formula & symmetry & case & functional & remark & (+1/0) charge transition level above the VBM [eV] \\
\hline
Ba2BiInTe5 (barium bismuth indium telluride) & Cmc2_1 & palladium dopant on a tellurium site & ML-DD-RSH-CAM & further charges may be stable & 0.52 \\
LiTaO3 (lithium tantalum oxide) & R3c & oxygen self-interstitial & ML-HSE & further charges may be stable & 1.60 \\
Al2Sn(BO3)2F2 & I4_1/amd & antimony dopant on a tin site & ML-r2SCAN with HSE06 band edges & further charges may be stable & 3.38 \\
LiPF6 & R-3 & fluorine self-interstitial & ML-HSE & further charges may be stable & 1.20 \\